Estimated by a model fitted to DFT

{"formula": "Pm3̄m NiAl(110) on P4/mmm NbIr(101)", "xc": "ML-predicted r²SCAN+rVV10", "work of separation [J/m²]": 3.8}
{"formula": "C2/c Ta₆S(100) on Cmc2₁ Gd₃GaO₆(110)", "xc": "ML-predicted r²SCAN+rVV10", "remark": "this method failed a lab check: work of separation", "work of separation [J/m²]": 2}
{"formula": "I4/mmm TiH₂(112) on Pm3̄m ScPd₃(110)", "xc": "ML-predicted r²SCAN+rVV10", "work of separation [J/m²]": 2.8}
{"formula": "P4/mbm Ta₃B₂(100) on Fm3̄m Co₂MnAl(100)", "xc": "ML-predicted r²SCAN+rVV10", "work of separation [J/m²]": 5.1}
{"formula": "Fm3̄m Pt(100) on I4₁md TaAs(103)", "xc": "ML-predicted r²SCAN+rVV10", "work of separation [J/m²]": 3.6}
{"formula": "Fm3̄m TiN(100) on P6̄m2 WN(101̄0)", "xc": "ML-predicted r²SCAN+rVV10", "work of separation [J/m²]": 2.6}
{"formula": "Pm-3m PdCu3(100) on Im-3m Mo(110)", "xc": "ML-predicted r²SCAN+rVV10", "work of separation [J/m²]": 4.1}
{"formula": "P213 PdGa(100) on R-3m ScAlCO(01-12)", "xc": "ML-predicted r²SCAN+rVV10", "remark": "this method failed a lab check: work of separation", "work of separation [J/m²]": 1.2}
{"formula": "P2₁/m Nb₂Se₃(101̄) on P3̄m1 PtSe₂(0001)", "xc": "ML-predicted r²SCAN+rVV10", "work of separation [J/m²]": 0.3}
{"formula": "Pm3̄m LaZn(110) on Cc Cu₂SiS₃(010)", "xc": "ML-predicted r²SCAN+rVV10", "remark": "this method failed a lab check: work of separation", "work of separation [J/m²]": 2}
{"formula": "TiAl-terminated Ti₃AlC(001)/Bi(0001) interface", "xc": "ML-predicted r²SCAN+rVV10", "remark": "this method has passed no lab check, and failed one on pairs that react", "work of separation [J/m²]": 1.2}
{"formula": "P6/mmm HfB2(10-11) on P63/mmc TaS2(0001)", "xc": "ML-predicted r²SCAN+rVV10", "work of separation [J/m²]": 1.8}